Surrogate-model predictions

orthorhombic Ag$_2$GeO$_3$(011) covered by cubic ScPtSb(110) was studied in ML-estimated r2SCAN+rVV10, where its work of separation per unit area equals 2.26 J/m2. Within ML-estimated r2SCAN+rVV10, cubic PrH$_2$(110) covered by tetragonal TiSb$_2$(101) is found to have a work of separation per unit area of 1.49 J/m2. Within ML-estimated r2SCAN+rVV10, hexagonal TaGe$_2$(0001) covered by trigonal Ti$_3$O(0001) is found to have a work of separation per unit area of 4.84 J/m2. hexagonal Co(10-11) covered by hexagonal WC(11-20) was studied in ML-estimated r2SCAN+rVV10, where its work of separation per unit area equals 4.42 J/m2. hexagonal LaGa$_2$(10-12) covered by hexagonal WC(10-10) was studied in ML-estimated r2SCAN+rVV10, where its work of separation per unit area equals 2.78 J/m2. cubic Al(111) covered by rhombohedral Ni$_3$S$_2$(21-31) was studied in ML-estimated r2SCAN+rVV10, where its work of separation per unit area equals 1.46 J/m2. Within ML-estimated r2SCAN+rVV10, cubic CaS(100) covered by tetragonal Ca$_4$P$_2$O(001) is found to have a work of separation per unit area of 0.54 J/m2. Within ML-estimated r2SCAN+rVV10, trigonal MgAl$_2$C$_2$(0001) covered by orthorhombic LaRh(111) (remark: this method failed a lab check: work of separation) is found to have a work of separation per unit area of 1.61 J/m2. Immm V3B4(001) on F-43m YNiSb(110) was studied in ML-estimated r2SCAN+rVV10 (remark: this method failed a lab check: work of separation), where its work of separation per unit area equals 2.89 J/m2. Fd-3m LaPt2(110) on Pm-3m AuZn(110) was studied in ML-estimated r2SCAN+rVV10, where its work of separation per unit area equals 2.59 J/m2. Within ML-estimated r2SCAN+rVV10, tetragonal HfH$_2$(101) covered by orthorhombic HfSi$_2$(021) is found to have a work of separation per unit area of 2.22 J/m2. orthorhombic SrCaSn(001) covered by cubic TiRu(111) was studied in ML-estimated r2SCAN+rVV10 (remark: this method failed a lab check: work of separation), where its work of separation per unit area equals 2.24 J/m2. Within ML-estimated r2SCAN+rVV10, cubic ZnS(110) covered by trigonal Ta$_2$C(0001) (remark: this method failed a lab check: work of separation) is found to have a work of separation per unit area of 2.66 J/m2. hexagonal LaCu$_2$(10-11) covered by hexagonal Pd$_2$Si(10-10) was studied in ML-estimated r2SCAN+rVV10, where its work of separation per unit area equals 2.67 J/m2. P-3m1 ThCu2P2(0001) on P63/mmc MoTe2(0001) was studied in ML-estimated r2SCAN+rVV10, where its work of separation per unit area equals 0.51 J/m2. Within ML-estimated r2SCAN+rVV10, R-3m YOF(0001) on F-43m BeSe(110) is found to have a work of separation per unit area of 0.52 J/m2. Within ML-estimated r2SCAN+rVV10, tetragonal NbTe$_4$(100) covered by hexagonal Co(0001) is found to have a work of separation per unit area of 1.44 J/m2. Within ML-estimated r2SCAN+rVV10, an Al(001)/Pd$_2$Si(11−21) stack (remark: this method has passed no lab check, and failed one on pairs that react) is found to have an interface separation energy of 2.71 J/m2. a Tl(0001)/S-ended Ti$_2$SC(0001) stack was studied in ML-estimated r2SCAN+rVV10 (remark: this method has passed no lab check, and failed one on pairs that react), where its interface separation energy equals 1.13 J/m2. tetragonal Sr$_4$P$_2$O(110) covered by orthorhombic NiSi(011) was studied in ML-estimated r2SCAN+rVV10 (remark: this method failed a lab check: work of separation), where its work of separation per unit area equals 1.18 J/m2. cubic ZrMo$_2$(110) covered by tetragonal V$_5$Si$_3$(110) was studied in ML-estimated r2SCAN+rVV10, where its work of separation per unit area equals 4.83 J/m2. Within ML-estimated r2SCAN+rVV10, hexagonal ZrB$_2$(11-20) covered by cubic Al(100) is found to have a work of separation per unit area of 3.21 J/m2. Within ML-estimated r2SCAN+rVV10, trigonal ZrTe$_2$(0001) covered by tetragonal PdHg(101) is found to have a work of separation per unit area of 0.8 J/m2. cubic Nb$_3$Sn(100) covered by hexagonal Ru(10-10) was studied in ML-estimated r2SCAN+rVV10, where its work of separation per unit area equals 4.92 J/m2. cubic SrMg(111) covered by cubic NdZn(100) was studied in ML-estimated r2SCAN+rVV10, where its work of separation per unit area equals 1.76 J/m2. orthorhombic CaBr$_2$(010) covered by hexagonal BeO(10-10) was studied in ML-estimated r2SCAN+rVV10, where its work of separation per unit area equals 0.71 J/m2. tetragonal LuPO$_4$(100) covered by trigonal HfTe$_2$(0001) was studied in ML-estimated r2SCAN+rVV10 (remark: this method failed a lab check: work of separation), where its work of separation per unit area equals 0.3 J/m2. Within ML-estimated r2SCAN+rVV10, cubic PrB$_6$(111) covered by cubic YbIn(110) is found to have a work of separation per unit area of 1.8 J/m2. Within ML-estimated r2SCAN+rVV10, Pnma Ni2Ge(101) on P6/mmm YCu5(0001) is found to have a work of separation per unit area of 3.16 J/m2. Within ML-estimated r2SCAN+rVV10, tetragonal ZnSnSb$_2$(110) covered by hexagonal Cr$_2$AlC(10-10) (remark: this method failed a lab check: work of separation) is found to have a work of separation per unit area of 1.4 J/m2. cubic BN(111)A covered by trigonal Mg$_4$Ta$_2$O$_9$(0001) was studied in ML-estimated r2SCAN+rVV10, where its work of separation per unit area equals 2.61 J/m2. cubic SrSe(100) covered by cubic HfO$_2$(111) was studied in ML-estimated r2SCAN+rVV10, where its work of separation per unit area equals 0.59 J/m2.